Estimated by a model fitted to DFT

1. baddeleyite-type HfO2, nearest-neighbor pair of interstitial Co and a Te_O substitution: ML-predicted HSE06 (remark: shallow levels aren't counted) transition level above valence band (+2/+1) 2.76 eV